According to ML-r²SCAN+rVV10, BiCPd [P21/m, #11] has an energy of cohesion of 4.95 eV atom⁻¹.
According to ML-r2SCAN, ErNi2P2 [I4/mmm] has a colour parameter L* of 73.1.